The neutral V_N defect in Ca2Y3N4 [R-3m] (N-rich) was studied in ML-DFT-r2SCAN, where its defect formation energy equals 3.71 eV.
Within ML-DFT-r2SCAN, a La6SiTe5(10-1) slab [C2/m] is found to have a vacuum work function of 2.78 eV.
Within ML-DFT-r2SCAN, a film of crystalline TlTi on a-HfSiO4, with 4.5 interfacial O atoms per nm² (remark: a learned potential made the glass) is found to have an unrelaxed interfacial separation energy per unit area of 1.85 J/m2.
a La5SiTe4(310) slab [I4/m] was studied in ML-r²SCAN+rVV10, where its vacuum work function equals 2.88 eV.
CsAuS2 [P4332] was studied in ML-r²SCAN+rVV10 (remark: without LO-TO splitting), where its ω_max(Γ) equals 361 cm-1.
a Sn3Ru4Au3(111) slab [P-1] was studied in ML-DFT-r2SCAN, where its vacuum work function equals 4.63 eV.
Ca2MgN2 [I4/mmm] was studied in ML-DFT-HSE06, where its formation energy from the elements equals -0.73 eV atom⁻¹.
VSb [P63/mmc] was studied in ML-DFT-PBEsol, where its bulk resistivity at room temperature equals 69 μΩ·cm.
a-Fe68Ba32 (at.%) was studied in ML-DFT-r2SCAN (remark: a learned potential made the glass; the modulus is about 15% above a fully relaxed glass's), where its modulus of elasticity in tension equals 32.4 GPa.
AgTa0.75Nb0.25O3/SrZr0.5Sn0.5O3 on KTa0.75Nb0.25O3(001) was studied in an ML model of a dielectric-dependent hybrid+SOC (remark: this method failed a lab check), where its conduction band offset of SrZr0.5Sn0.5O3 with respect to AgTa0.75Nb0.25O3 equals 2.70 eV.
Sn/Te site exchange in tin telluride (SnTe) [R-3m] (charge: 0) was studied in ML-r²SCAN+rVV10, where its formation energy of a close antisite pair equals 1.56 eV.
Within ML-r²SCAN+rVV10, a Cu(111) coating on TiSi2(010) (C49 type) (remark: this method failed a lab check) is found to have a reversible work per unit area to separate the interface into two free surfaces of 3.05 J/m2.
Within ML-DFT-r2SCAN, TaPSe [Immm] is found to have a bulk resistivity at room temperature of 63 μΩ·cm.
Within ML-DFT-r2SCAN, Ba10Sr5Al15In3 [I4/mmm] is found to have an elastic shear modulus of 19.9 GPa.
ZnNiAl4O8 [R3m] (at 300 K) was studied in ML-r²SCAN+U, where its κ_L (isotopically pure) equals 16.0 W m⁻¹ K⁻¹.
Within ML-r²SCAN+rVV10, phosphorene monolayer on a Fe(110) electrode is found to have an unrelaxed separation energy per unit area of 3.87 J/m2.
FeCu3O4 [I-4m2] was studied in ML-r²SCANh, where its formation energy from the elements equals -0.95 eV atom⁻¹.
SrTiGeIrO8 [I4_1/a] (temperature: 300) was studied in ML-DFT-r2SCAN, where its direction-averaged phonon thermal conductivity of the isotopically pure crystal at 300 K from the Boltzmann transport equation with r2SCAN equals 3.5 W m⁻¹ K⁻¹.
Y2PdInC [P4/mmm] was studied in ML-DFT-r2SCAN, where its elastic shear modulus equals 49 GPa.
Within ML-r²SCAN+U, Nb2Sn4Te3O6 [P3m1] (remark: without LO-TO splitting) is found to have an ω_max(Γ) of 700 cm-1.
Within ML-r²SCAN+rVV10, amorphous Co64Si36 oxide (remark: a learned potential made the glass) is found to have a modulus of elasticity in tension of 75 GPa.
V4Ta3Y4Os [P2_1/m] was studied in ML-DFT-r2SCAN, where its formation energy from the elements equals -0.02 eV atom⁻¹.
a film of crystalline AlTiN2 on a-HfO2 was studied in ML-DFT-r2SCAN (remark: a learned potential made the glass), where its unrelaxed interfacial separation energy per unit area equals 2.23 J/m2.
Within ML-DFT-HSE06, a Ba2MgAsN(10-10) slab [P6_3/mmc] (from the bulk band edges) is found to have a VBM depth below vacuum of 2.91 eV.
Within ML-r²SCAN and r²SCAN+rVV10, RbScZnTe3 [Cmcm] is found to have a static dielectric constant of 14.4.
Within ML-r²SCAN+rVV10, amorphous Zr80Ge20 oxide (remark: a learned potential made the glass) is found to have a density of 5.28 g/cm³.
Within ML-DFT-r2SCAN, a HoIn3(111) slab [Pm-3m] is found to have a vacuum work function of 4.04 eV.
amorphous In89Fe11 oxide was studied in ML-r²SCAN with HSE06's shift (remark: a learned potential made the glass; this method failed a lab check), where its predicted Tauc gap equals 2.11 eV.
Within ML-HSE06+SOC, the GaSb/Al0.3125In0.6875As interface (substrate: In0.1875Ga0.8125Sb(110)) (remark: this method failed a lab check) is found to have a valence band offset of GaSb with respect to In0.6875Al0.3125As of 0.63 eV.
an In2Ga4S9(100) slab [Cmc2_1] (from the bulk band edges) was studied in ML-DFT-HSE06, where its VBM depth below vacuum equals 7.05 eV.
glassy (TiO2)0.734(Al2O3)0.241(Y2O3)0.025 was studied in ML-DFT-r2SCAN (remark: a learned potential made the glass), where its per-atom formation energy equals -2.98 eV atom⁻¹.
Ba/Cu site exchange in BaCu2O3 [Pmmn] (charge: 0) was studied in ML-DFT-r2SCAN, where its formation energy of a close antisite pair equals 2.86 eV.